Surrogate-model predictions

crystal	theory	remark	work of separation [J/m²]
cubic FeNi₃(110) deposited on fcc Au(100)	estimated r2SCAN+rVV10	-	3.37
P4/mbm Hf3Ge2(100) on R-3m RbDyO2(10-14)	estimated r2SCAN+rVV10	this method failed a lab check: work of separation	1.73
I4/mmm Hf3Te2(001) on R-3m PtTe(0001)	estimated r2SCAN+rVV10	-	0.38
I4/mmm TiAl3(101) on Pmn21 Cu3AsS4(010)	estimated r2SCAN+rVV10	this method failed a lab check: work of separation	2.71
monoclinic Ta₂Se₃(10-1) deposited on hcp Os(0001)	estimated r2SCAN+rVV10	-	1.61
P4/mmm FeNi(101) on I4/mcm BaTe2(112)	estimated r2SCAN+rVV10	this method failed a lab check: work of separation	1.61
cubic BaNbO₃(100) deposited on CsCl-type NdHg(110)	estimated r2SCAN+rVV10	-	1.89
hexagonal Be(0001) deposited on hexagonal NbAu₂(10-11)	estimated r2SCAN+rVV10	-	3.39
cubic BaMoO₃(110) deposited on perovskite CaSnO₃(100)	estimated r2SCAN+rVV10	this method failed a lab check: work of separation	3.06
R-3m RbYS2(10-14) on Cmcm NaAlF4(010)	estimated r2SCAN+rVV10	-	0.29
cubic PdCu₃(100) deposited on cubic ZnS(100)	estimated r2SCAN+rVV10	this method failed a lab check: work of separation	1.64
trigonal ZrTe₂(0001) deposited on tetragonal AgInS₂(110)	estimated r2SCAN+rVV10	this method failed a lab check: work of separation	0.24
cubic Co₂MnGa(111) deposited on cubic AlAs(111)A	estimated r2SCAN+rVV10	this method failed a lab check: work of separation	2.84
Fd-3m LaMg2(111) on Fm-3m Th(111)	estimated r2SCAN+rVV10	-	2.01
rhombohedral HgIn(10-14) deposited on zinc-blende ZnTe(110)	estimated r2SCAN+rVV10	this method failed a lab check: work of separation	0.61
tetragonal VNi₃(112) deposited on trigonal GeO₂(10-10)	estimated r2SCAN+rVV10	this method failed a lab check: work of separation	3.25
cubic CoSi₂(111) deposited on tetragonal Ga₂Te₅(101)	estimated r2SCAN+rVV10	this method failed a lab check: work of separation	1.07
I41md TaP(103) on Im-3m V(110)	estimated r2SCAN+rVV10	-	4.54
Au(001) on top of Mo₂C(111)	estimated r2SCAN+rVV10	this method has passed no lab check, and failed one on pairs that react	2.99
P6/mmm TaB2(0001) on P6322 SrTa4O11(10-12)	estimated r2SCAN+rVV10	this method failed a lab check: work of separation	2.68
hexagonal Pd₂Si(10-10) deposited on cubic Nb₃Ge(111)	estimated r2SCAN+rVV10	-	4.05
CsCl-type YbIn(110) deposited on cubic Cs₂PbCl₆(110)	estimated r2SCAN+rVV10	this method failed a lab check: work of separation	1.85
monoclinic CuAl(001) deposited on cubic V₃Ge(110)	estimated r2SCAN+rVV10	-	4.33
Tl(0001) on top of PtSi(111)	estimated r2SCAN+rVV10	this method has passed no lab check, and failed one on pairs that react	1.44